At the ML-r2SCAN meta-GGA level, the α-FeSi$_{2}$/AlSb(001) metal-semiconductor junction shows an interface energy per unit area of 1.66 J m⁻². At the ML-r2SCAN meta-GGA level, NiAs on GaN(10-10) shows an interface energy per unit area of 1.63 J m⁻². According to ML-r2SCAN meta-GGA, the TiAl$_{3}$/Si(110) metal-semiconductor junction has an interface energy per unit area of 1.01 J m⁻². At the ML-r2SCAN meta-GGA level, ScRh3 on AlGaSb2(001) shows an interface energy per unit area of -0.19 J m⁻². According to ML-r2SCAN meta-GGA, the PdCu/CdTe(001) metal-semiconductor junction has an interface energy per unit area of 0.45 J m⁻². According to ML-r2SCAN meta-GGA, Sn on H-terminated diamond(111) has an interface energy per unit area of -0.52 J m⁻². At the ML-r2SCAN meta-GGA level, the YSn$_{3}$/AlN(000$\bar{1}$) metal-semiconductor junction shows an interface energy per unit area of 1.21 J m⁻². According to ML-r2SCAN meta-GGA, the BaGe/InAlAs$_{2}$(001) metal-semiconductor junction has an interface energy per unit area of -0.44 J m⁻². According to ML-r2SCAN meta-GGA, CuAl on AlN(000-1) has an interface energy per unit area of 1.89 J m⁻². According to ML-r2SCAN meta-GGA, the Pt$_{3}$Zn/Ge(111) metal-semiconductor junction has an interface energy per unit area of -0.40 J m⁻². According to ML-r2SCAN meta-GGA, the LaSn$_{3}$/AlGaN$_{2}$(0001) metal-semiconductor junction has an interface energy per unit area of 0.80 J m⁻². At the ML-r2SCAN meta-GGA level, CaSi on AlAs(001) shows an interface energy per unit area of -0.30 J m⁻². At the ML-r2SCAN meta-GGA level, ZrN on ZnO(10-10) shows an interface energy per unit area of -1.15 J m⁻². According to ML-r2SCAN meta-GGA, the TaV$_{2}$/ZnTe(110) metal-semiconductor junction has an interface energy per unit area of 0.79 J m⁻². At the ML-r2SCAN meta-GGA level, the Nb$_{3}$Sn/InAlP$_{2}$(001) metal-semiconductor junction shows an interface energy per unit area of 0.09 J m⁻². At the ML-r2SCAN meta-GGA level, the Ta$_{2}$Ni/GaP(100) metal-semiconductor junction shows an interface energy per unit area of 0.43 J m⁻². At the ML-r2SCAN meta-GGA level, the NiSi/CdZnTe$_{2}$(110) metal-semiconductor junction shows an interface energy per unit area of 1.33 J m⁻². At the ML-r2SCAN meta-GGA level, RhAs on CdZnTe2(110) shows an interface energy per unit area of 0.80 J m⁻². According to ML-r2SCAN meta-GGA, PtTe on β-Ga2O3(100) has an interface energy per unit area of 1.05 J m⁻². According to ML-r2SCAN meta-GGA, the ScSn$_{2}$/Si(100) metal-semiconductor junction has an interface energy per unit area of 0.58 J m⁻². At the ML-r2SCAN meta-GGA level, the V/GaN(10$\bar{1}$0) metal-semiconductor junction shows an interface energy per unit area of 0.31 J m⁻². At the ML-r2SCAN meta-GGA level, the ScRh/ZnSe(001) metal-semiconductor junction shows an interface energy per unit area of 0.18 J m⁻². At the ML-r2SCAN meta-GGA level, the Sm/ZnO(000$\bar{1}$) metal-semiconductor junction shows an interface energy per unit area of -7.10 J m⁻². According to ML-r2SCAN meta-GGA, ZrRuSi on 6H-SiC(000-1) has an interface energy per unit area of 1.71 J m⁻². At the ML-r2SCAN meta-GGA level, the Pd$_{3}$B/GaSb(100) metal-semiconductor junction shows an interface energy per unit area of 0.03 J m⁻². According to ML-r2SCAN meta-GGA, Mo2B on SiGe(001) has an interface energy per unit area of 1.37 J m⁻². According to ML-r2SCAN meta-GGA, LaSi on c-BN(001) has an interface energy per unit area of 3.00 J m⁻². At the ML-r2SCAN meta-GGA level, the YIr$_{2}$/Ge(111) metal-semiconductor junction shows an interface energy per unit area of 0.28 J m⁻². According to ML-r2SCAN meta-GGA, Zr2Ag on β-Ga2O3(001) has an interface energy per unit area of -3.92 J m⁻². According to ML-r2SCAN meta-GGA, LaGa2 on diamond(001) has an interface energy per unit area of 4.08 J m⁻². According to ML-r2SCAN meta-GGA, the PdCu/GaAs(100) metal-semiconductor junction has an interface energy per unit area of 0.22 J m⁻². According to ML-r2SCAN meta-GGA, the PdGa$_{5}$/AlGaSb$_{2}$(110) metal-semiconductor junction has an interface energy per unit area of 0.44 J m⁻².